## Te/Al-doped SiO2 glass (10 cation % Te and 8 cation % Al)
ML-r²SCAN results
remark: a learned potential made the glass
static dielectric constant: 4.60

## amorphous Al20Sb7S47Te26
ML-r²SCAN results
remark: a learned potential made the glass
static dielectric constant: 17.3

## B-Ta-Bi-O glass (cation ratio B:Ta:Bi = 43:41:16)
ML-r²SCAN results
remark: a learned potential made the glass
static dielectric constant: 13.3

## Sn-Zn-Ga-Zr-O glass (cation ratio Sn:Zn:Ga:Zr = 61:26:9:4)
ML-r²SCAN results
remark: a learned potential made the glass
static dielectric constant: 14.7

## Pb-Mg-Bi-O glass (cation ratio Pb:Mg:Bi = 73:17:10)
ML-r²SCAN results
remark: a learned potential made the glass
static dielectric constant: 18.5

## Si28.5Al11.6O30.5N29.3 glass
ML-r²SCAN results
remark: a learned potential made the glass
static dielectric constant: 7.39

## amorphous Si74Zr22B4 oxide
ML-r²SCAN results
remark: a learned potential made the glass
static dielectric constant: 5.74

## Ti-Al-Ge-O glass (cation ratio Ti:Al:Ge = 61:36:3)
ML-r²SCAN results
remark: a learned potential made the glass
static dielectric constant: 19.8

## Zn-Bi-Pb-O glass (cation ratio Zn:Bi:Pb = 62:24:14)
ML-r²SCAN results
remark: a learned potential made the glass
static dielectric constant: 17.8

## amorphous Si51P31Mo18 oxide
ML-r²SCAN results
remark: a learned potential made the glass
static dielectric constant: 5.52

## amorphous Ti86Ba10Zr4 oxide
ML-r²SCAN results
remark: a learned potential made the glass
static dielectric constant: 28.5

## aluminum-germanium-selenium glass (15 at.% Al, 42 at.% Ge and 43 at.% Se)
ML-r²SCAN results
remark: a learned potential made the glass
static dielectric constant: 17.9

## Hf/Si-doped In2O3 glass (5 cation % Hf and 4 cation % Si)
ML-r²SCAN results
remark: a learned potential made the glass
static dielectric constant: 16.1

## amorphous Al52Si37Cr11 oxide
ML-r²SCAN results
remark: a learned potential made the glass
static dielectric constant: 6.57

## amorphous Al45Zr38Co17 oxide
ML-r²SCAN results
remark: a learned potential made the glass
static dielectric constant: 15.2

## (In0.42Al0.31Ga0.27)2O3 glass
ML-r²SCAN results
remark: a learned potential made the glass
static dielectric constant: 12.4

## Hf-Nb-Zr-O glass (cation ratio Hf:Nb:Zr = 61:23:16)
ML-r²SCAN results
remark: a learned potential made the glass
static dielectric constant: 20.9

## amorphous Zn57Sn31Ga12 oxide
ML-r²SCAN results
remark: a learned potential made the glass
static dielectric constant: 14.0

## Si/Ti-doped Al2O3 glass (8 cation % Si and 3 cation % Ti)
ML-r²SCAN results
remark: a learned potential made the glass
static dielectric constant: 8.5

## amorphous Sn75Zr25 oxide
ML-r²SCAN results
remark: a learned potential made the glass
static dielectric constant: 16.1

## (Hf0.41Si0.4Ti0.19)O2 glass
ML-r²SCAN results
remark: a learned potential made the glass
static dielectric constant: 11.4

## amorphous Si67Zn26Au7 oxynitride with 28% N
ML-r²SCAN results
remark: a learned potential made the glass
static dielectric constant: 7.45

## Na-La-Al-O glass (cation ratio Na:La:Al = 60:22:18)
ML-r²SCAN results
remark: a learned potential made the glass
static dielectric constant: 12.3

## amorphous Nb41Zr39Y11Sc9 oxide
ML-r²SCAN results
remark: a learned potential made the glass
static dielectric constant: 23.0

## Lu29Ca8.8Y6.2O44.8N11.2 glass
ML-r²SCAN results
remark: a learned potential made the glass
static dielectric constant: 16.8

## amorphous As75Hf25 oxynitride with 11% N
ML-r²SCAN results
remark: a learned potential made the glass
static dielectric constant: 11.1

## amorphous La61Zn20In15B4 oxide
ML-r²SCAN results
remark: a learned potential made the glass
static dielectric constant: 22.2

## La-Hf-Al-O glass (cation ratio La:Hf:Al = 46:30:24)
ML-r²SCAN results
remark: a learned potential made the glass
static dielectric constant: 19.7

## amorphous Hf58Al27Zr15 oxynitride with 15% N
ML-r²SCAN results
remark: a learned potential made the glass
static dielectric constant: 18.8

## amorphous Mo42Si29Sr29 oxide
ML-r²SCAN results
remark: a learned potential made the glass
static dielectric constant: 9.8

## amorphous Si61Fe21Ge12Ta6 oxide
ML-r²SCAN results
remark: a learned potential made the glass
static dielectric constant: 5.49

## germanium-silicon-tellurium glass (16 at.% Ge, 54 at.% Si and 30 at.% Te)
ML-r²SCAN results
remark: a learned potential made the glass
static dielectric constant: 15.9